Machine-learning estimates, not calculations

## baddeleyite-type HfO2, Ta_Hf–P_Hf
ML-predicted HSE06 results
Eb for neutral defects (positive if bound): 1.15 eV